Output of a DFT surrogate (not simulated directly).

formula & space group & system & method & ionization potential [eV] \\
\hline
NaGaSnO4 & I-4 & (102) surface & ML-r2SCAN & 6.3 \\
Sc3AlO6 & Ia-3 & (111) surface & ML-r2SCAN & 6.4 \\